According to ML-DFT (r2SCAN), Li$_{4}$OF$_{2}$ (R$\bar{3}$m) has an electron effective mass of 0.68 electron masses.

According to ML-r2SCAN+rVV10, Na$_{2}$TlMoBr$_{8}$ (P2/m) has an electron effective mass of 0.87 electron masses.